Machine-learning estimates, not calculations

With ML-r²SCAN+rVV10, we obtain for a MnPt(001)/IrO$_{2}$(110) junction a W$_{sep}$ of 3.9 J/m2.

Calculations on a PrMg$_{2}$(110)/monoclinic Ga$_{2}$O$_{3}$(100) junction with ML-r²SCAN+rVV10 (remark: this method failed a lab check: work of separation) yield a W$_{sep}$ of 1.5 J/m2.

With ML-r²SCAN+rVV10, we obtain for Fm-3m Li3Sb(100) on F-43m BP(110) a W$_{sep}$ of 1 J/m2.

Calculations on a KAgO(110)/Lu$_{2}$WO$_{6}$(001) junction with ML-r²SCAN+rVV10 yield a W$_{sep}$ of 1.1 J/m2.

Calculations on a cubic TaN(100)/HfSe$_{3}$(10-1) junction with ML-r²SCAN+rVV10 (remark: this method failed a lab check: work of separation) yield a W$_{sep}$ of 1.5 J/m2.

Calculations on a TaB$_{2}$(10-12)/CuGaS$_{2}$(110) junction with ML-r²SCAN+rVV10 (remark: this method failed a lab check: work of separation) yield a W$_{sep}$ of 2 J/m2.

Calculations on a Cu(100)/PtAl(100) junction with ML-r²SCAN+rVV10 yield a W$_{sep}$ of 3.2 J/m2.

With ML-r²SCAN+rVV10, we obtain for a ThNi$_{2}$(10-10)/Sn(100) junction a W$_{sep}$ of 3 J/m2.

With ML-r²SCAN+rVV10, we obtain for Zr(0001) in contact with ZnAl$_{2}$O$_{4}$(001) (remark: this method failed a lab check: a work of adhesion's change between two substrates) a W$_{sep}$ of 2 J/m2.

With ML-r²SCAN+rVV10, we obtain for a Pd(110)/In$_{4}$Te$_{3}$(010) junction (remark: this method failed a lab check: work of separation) a W$_{sep}$ of 2.1 J/m2.

With ML-r²SCAN+rVV10, we obtain for Pm-3m TaIr3(110) on C2/m ZnV2O6(001) (remark: this method failed a lab check: work of separation) a W$_{sep}$ of 2.2 J/m2.

With ML-r²SCAN+rVV10, we obtain for a PtAl(111)/Nd$_{2}$O$_{2}$Se(0001) junction (remark: this method failed a lab check: work of separation) a W$_{sep}$ of 1.8 J/m2.

With ML-r²SCAN+rVV10, we obtain for a Nb$_{2}$AlC(0001)/ZrSiSe(001) junction a W$_{sep}$ of 2.7 J/m2.

Calculations on an Ir$_{2}$P(110)/Na$_{2}$HgO$_{2}$(001) junction with ML-r²SCAN+rVV10 (remark: this method failed a lab check: work of separation) yield a W$_{sep}$ of 0.5 J/m2.

Calculations on a Cu$_{3}$Sn(100)/Pd$_{5}$B$_{2}$(100) junction with ML-r²SCAN+rVV10 yield a W$_{sep}$ of 2.8 J/m2.

Calculations on a CdAs$_{2}$O$_{6}$(10-10)/RbAlF$_{4}$(001) junction with ML-r²SCAN+rVV10 yield a W$_{sep}$ of 0.4 J/m2.